Machine-learning estimates, not calculations

formula; symmetry; case; functional; remark; result
alpha-Al2O3; R-3c; Be atom occupying an Al site next to Si on the O site; estimated HSE06; shallow levels aren't counted; transition level for +5/+3 relative to the VBM 1.92 eV
4H-SiC; P63mc; Cr at an interstitial site immediately neighbouring the V_C defect; ML-HSE06; shallow levels aren't counted; transition level above valence band (+2/+1) 0.9 eV
polar orthorhombic HfO2; -; Te_O substitutional defect adjacent to a single C atom replacing O; ML-predicted HSE06; shallow levels aren't counted; transition level above valence band (+8/+6) 0.8 eV